Output of a DFT surrogate:

We ran ML-r2SCAN+rVV10 on amorphous Se60K33Li7 oxide (remark: a learned potential made the glass) and found that its material density is 3.63 g cm⁻³.
We ran ML-r2SCAN+rVV10 on melt-quenched amorphous SiAlCaON (28.8 at.% Si, 7.6 at.% Al, 3.6 at.% Ca, 34.8 at.% O and 25.2 at.% N) (remark: a learned potential made the glass) and found that its material density is 2.80 g cm⁻³.
We ran ML-r²SCAN on melt-quenched amorphous Ni–N (79 at.% Ni and 21 at.% N) (remark: a learned potential made the glass) and found that its material density is 7.99 g cm⁻³.
When amorphous In33Si17Se50 is calculated with ML-r2SCAN+rVV10 (remark: a learned potential made the glass), the material density is 4.88 g cm⁻³.
When melt-quenched amorphous HfScLaON (27.6 at.% Hf, 6.1 at.% Sc, 2.2 at.% La, 57.1 at.% O and 7.1 at.% N) is calculated with ML-r2SCAN+rVV10 (remark: a learned potential made the glass), the material density is 8.58 g cm⁻³.
We ran ML-r2SCAN+rVV10 on melt-quenched amorphous Ge–Si–Te–S (15 at.% Ge, 14 at.% Si, 44 at.% Te and 27 at.% S) (remark: a learned potential made the glass) and found that its material density is 4.09 g cm⁻³.
We ran ML-r2SCAN+rVV10 on melt-quenched amorphous Zr–As–Te–Se (10 at.% Zr, 6 at.% As, 50 at.% Te and 34 at.% Se) (remark: a learned potential made the glass) and found that its material density is 5.21 g cm⁻³.
When melt-quenched amorphous Ta–Ge–As (40 at.% Ta, 17 at.% Ge and 43 at.% As) is calculated with ML-r2SCAN+rVV10 (remark: a learned potential made the glass), the material density is 10.05 g cm⁻³.
We ran ML-r2SCAN+rVV10 on melt-quenched amorphous silicon phosphorus sodium barium oxide (P/(Si+P+Na+Ba) = 0.24, Na/(Si+P+Na+Ba) = 0.18, Ba/(Si+P+Na+Ba) = 0.04) (remark: a learned potential made the glass) and found that its material density is 2.47 g cm⁻³.
We ran ML-r2SCAN+rVV10 on melt-quenched amorphous tantalum hafnium tungsten oxide (Hf/(Ta+Hf+W) = 0.12, W/(Ta+Hf+W) = 0.07) (remark: a learned potential made the glass) and found that its material density is 7.51 g cm⁻³.
We ran ML-r2SCAN+rVV10 on melt-quenched amorphous silicon yttrium boron oxide (Y/(Si+Y+B) = 0.18, B/(Si+Y+B) = 0.07) (remark: a learned potential made the glass) and found that its material density is 2.77 g cm⁻³.
We ran ML-r2SCAN+rVV10 on amorphous Al49Hf33Co18 oxide (remark: a learned potential made the glass) and found that its material density is 6.16 g cm⁻³.